# A fitted model's guesses for real and hypothetical materials

SrAl₂Te₂Se₂ (space group Cccm), 300 K
functional: ML-r2SCAN+rVV10
coherences' conductivity κC as a percentage of total lattice thermal conductivity: 8.3

La2In2Fe5Si2 (space group P-4m2)
functional: ML-r2SCAN
ΘD: 304 K

MgGaTiO₄ (space group P4₁22)
functional: ML-r2SCAN+U
band gap pressure coefficient: -6 meV/GPa

glassy Ta–O–N (36.5 at.% Ta, 8.3 at.% O and 55.3 at.% N)
functional: ML-r2SCAN+rVV10
remark: a learned potential made the glass
mean number of nearest neighbours around a cation: 5.36

Ba₂Mg₂In₄Pt₃Au₃ (space group P1)
functional: ML-r2SCAN
remark: probably metallic, and in good metals electrons carry most of the heat
lower limit of lattice thermal conductivity: 0.412 W/(m·K)

CuInBa₂P₄ (space group I-4)
functional: ML-HSE06
estimated band gap in the presence of spin-orbit coupling: 1.01 eV

Na₂LiMn₄₂Pt₇Au₇ (space group R3m)
functional: ML-r2SCAN
ρ × λ (best axis): 30.0 ×10⁻¹⁶ Ω m²

Zr₄NiP₈Rh₃ (space group P-62m)
functional: ML-r2SCAN+rVV10
average volume per atom: 16.0 Å³ per atom